crystal, functional, remark, mass density [g/cc]
Y0.72Al0.21Hf0.07O1.535 glass, ML-r2SCAN+rVV10, a learned potential made the glass, 5.15
glassy Ti0.68Ca0.32, ML-r²SCAN, a learned potential made the glass, 3.01
amorphous Mg69B21Ge10 oxide, ML-r2SCAN+rVV10, a learned potential made the glass, 3.12
glassy La0.53Ga0.37P0.1, ML-r²SCAN, a learned potential made the glass, 6.01
Te0.36Se0.64 glass, ML-r2SCAN+rVV10, a learned potential made the glass, 4.92
Fe0.46Cu0.12N0.42 glass, ML-r²SCAN, a learned potential made the glass, 6.11
Sb0.06Te0.46Se0.48 glass, ML-r2SCAN+rVV10, a learned potential made the glass, 5.22
amorphous Ga22S78, ML-r2SCAN+rVV10, a learned potential made the glass, 2.62
"SiAlHfLaOxNy glass (Si:Al:Hf:La = 59:19:15:7, O:N = 75:25)", ML-r2SCAN+rVV10, a learned potential made the glass, 4.10
glassy Co0.5Ag0.26B0.24, ML-r²SCAN, a learned potential made the glass, 8.67
Si0.66La0.34O1.83 glass, ML-r2SCAN+rVV10, a learned potential made the glass, 3.91
glassy Fe0.71Si0.15P0.14, ML-r²SCAN, a learned potential made the glass, 6.82
Al0.21As0.59Sb0.08Te0.12 glass, ML-r2SCAN+rVV10, a learned potential made the glass, 4.80
Hf0.4Ta0.3Nb0.3O2.3 glass, ML-r2SCAN+rVV10, a learned potential made the glass, 7.13
amorphous Si73Mg27 oxynitride with 65% N, ML-r2SCAN+rVV10, a learned potential made the glass, 2.90
amorphous Ga71P7C9Si13, ML-r²SCAN, a learned potential made the glass, 5.22
amorphous Y36La32Hf24B8 oxide, ML-r2SCAN+rVV10, a learned potential made the glass, 6.42
Sn0.39Ga0.31Nb0.3O1.995 glass, ML-r2SCAN+rVV10, a learned potential made the glass, 5.55
Si0.42B0.25Al0.18Ti0.15O1.785 glass, ML-r2SCAN+rVV10, a learned potential made the glass, 2.42
"AlLaHfZrOxNy glass (Al:La:Hf:Zr = 36:24:23:17, O:N = 94:6)", ML-r2SCAN+rVV10, a learned potential made the glass, 6.01
Ge0.31Se0.57S0.12 glass, ML-r2SCAN+rVV10, a learned potential made the glass, 3.89
Hf0.71Zr0.17Al0.06Sc0.06O1.94 glass, ML-r2SCAN+rVV10, a learned potential made the glass, 8.25
Ga0.55La0.45O1.5 glass, ML-r2SCAN+rVV10, a learned potential made the glass, 5.70
Ag0.18Sb0.26Te0.25Se0.31 glass, ML-r2SCAN+rVV10, a learned potential made the glass, 6.12
Ga0.08As0.52Se0.4 glass, ML-r2SCAN+rVV10, a learned potential made the glass, 4.61
amorphous Pb70Ir30 oxide, ML-r2SCAN+rVV10, a learned potential made the glass, 8.05
Ag0.05Sb0.03S0.92 glass, ML-r2SCAN+rVV10, a learned potential made the glass, 2.50
In0.4Ge0.31Ga0.17Sn0.12O1.715 glass, ML-r2SCAN+rVV10, a learned potential made the glass, 5.85
amorphous In66Sb26Ni8 oxide, ML-r2SCAN+rVV10, a learned potential made the glass, 6.61
Si0.31Ti0.27Ca0.25Y0.17O1.665 glass, ML-r2SCAN+rVV10, a learned potential made the glass, 3.48
La0.42Ti0.37Li0.16Al0.05O1.525 glass, ML-r2SCAN+rVV10, a learned potential made the glass, 4.99
Ta0.63Si0.25La0.06Al0.06O2.255 glass, ML-r2SCAN+rVV10, a learned potential made the glass, 5.99